KMgLuI6 (P-31c) by ML-r2SCAN+rVV10 shifted to the HSE06 gap -> n (E ∥ c, λ = 589 nm) 1.98
Cs3P2Cl9 (P-3m1) by ML-r2SCAN+rVV10 shifted to the HSE06 gap -> n (E ∥ c, λ = 589 nm) 2.22
BaGe2O4 (Imma) by ML-r2SCAN shifted to the HSE06 gap -> n (E ∥ c, λ = 589 nm) 2.06
Ag2SnTe3 (Cmc21) by ML-r2SCAN+rVV10 shifted to the HSE06 gap -> n (E ∥ c, λ = 589 nm) 3.25
BaTiVAsO8 (C2/m) by ML-r2SCAN shifted to the HSE06 gap -> n (E ∥ c, λ = 589 nm) 2.06
Cs2Au2MnTe4 (C222) by ML-r2SCAN+rVV10 shifted to the HSE06 gap -> n (E ∥ c, λ = 589 nm) 2.88
BiLaS3 (Cmce) by ML-r2SCAN shifted to the HSE06 gap + spin-orbit coupling -> n (E ∥ c, λ = 589 nm) 3.97
Hg2GeBr6 (R-3m) by ML-r2SCAN+rVV10 shifted to the HSE06 gap -> n (E ∥ c, λ = 589 nm) 2.40
MnOsMoO6 (P42nm) by ML-r2SCAN+U shifted to the HSE06 gap -> n (E ∥ c, λ = 589 nm) 3.41
MgIrF6 (P-31c) by ML-r2SCAN shifted to the HSE06 gap -> n (E ∥ c, λ = 589 nm) 1.71
SrSc3In3C3F8 (P3m1) by ML-r2SCAN shifted to the HSE06 gap -> n (E ∥ c, λ = 589 nm) 2.29
YPO4 (I41/acd) by ML-r2SCAN shifted to the HSE06 gap -> n (E ∥ c, λ = 589 nm) 1.75